glassy Te56Ge26Si18 by ML-r2SCAN+D3 (remark: a learned potential made the glass) => ΔE_f 0.06 eV atom⁻¹
Ba2La4Si5O18 [R3m] by ML-HSE06 => estimated band gap E_g 6.48 eV